A fitted model's guesses for known or invented materials (not first-principles results).

compound  functional  remark  electron barrier [eV]
YCo$_{2}$/aluminum antimonide (001) Schottky contact  ML-r²SCAN with HSE06 band edges  this method failed a lab check  0.64
Ta2Ni on AlGaAs2(110)  ML-r²SCAN with HSE06 band edges  this method failed a lab check  0.81
TaSn$_{2}$/β-Ga$_{2}$O$_{3}$(-201) Schottky contact  ML-r²SCAN with HSE06 band edges  this method failed a lab check  0.25
AuZn/3C-SiC(001) Schottky contact  ML-r²SCAN with HSE06 band edges  this method failed a lab check  0.47
TaRu on ZnO(10-10)  ML-r²SCAN with HSE06 band edges  this method failed a lab check  -0.16
Ta5Sb4 on c-BN(001)  ML-r²SCAN with HSE06 band edges  this method failed a lab check  3.18
TaPt$_{3}$/silicon(001) Schottky contact  ML-r²SCAN with HSE06 band edges  this method failed a lab check  0.62
IrGa/α-Ga$_{2}$O$_{3}$(0001) Schottky contact  ML-r²SCAN with HSE06 band edges  this method failed a lab check  1.04
Y$_{3}$Ge$_{5}$/aluminum nitride (0001) Schottky contact  ML-r²SCAN with HSE06 band edges  this method failed a lab check  2.34
AuSn/gallium nitride (10-10) Schottky contact  ML-r²SCAN with HSE06 band edges  this method failed a lab check  1.02
manganese monoboride/4H-SiC(000-1) Schottky contact  ML-r²SCAN with HSE06 band edges  this method failed a lab check  1.18
Y$_{3}$Au$_{2}$/4H-SiC(0001) Schottky contact  ML-r²SCAN with HSE06 band edges  this method failed a lab check  1.18
Ti$_{2}$Ga/F-terminated diamond(110) Schottky contact  ML-r²SCAN with HSE06 band edges  this method failed a lab check  0.85
MgEr/boron phosphide (110) Schottky contact  ML-r²SCAN with HSE06 band edges  this method failed a lab check; 4f levels left out  1.37
barium monosilicide/O-terminated diamond(001) Schottky contact  ML-r²SCAN with HSE06 band edges  this method failed a lab check  3.28
PdSn$_{3}$/SiGe(110) Schottky contact  ML-r²SCAN with HSE06 band edges  this method failed a lab check  0.83
Y$_{5}$Ge$_{3}$/gallium phosphide (001) Schottky contact  ML-r²SCAN with HSE06 band edges  this method failed a lab check  0.85
nitinol/CdZnTe$_{2}$(110) Schottky contact  ML-r²SCAN with HSE06 band edges  this method failed a lab check  0.33
tungsten mononitride/zinc oxide (0001) Schottky contact  ML-r²SCAN with HSE06 band edges  this method failed a lab check  -0.57
Be5Au on CdTe(110)  ML-r²SCAN with HSE06 band edges  this method failed a lab check  -0.02
TiAl3 on CdTe(001)  ML-r²SCAN with HSE06 band edges  this method failed a lab check  0.30
NbPtSi on SiGe(001)  ML-r²SCAN with HSE06 band edges  this method failed a lab check  0.73
YCu$_{5}$/O-terminated diamond(001) Schottky contact  ML-r²SCAN with HSE06 band edges  this method failed a lab check  4.22
V$_{3}$Sb/4H-SiC(0001) Schottky contact  ML-r²SCAN with HSE06 band edges  this method failed a lab check  0.94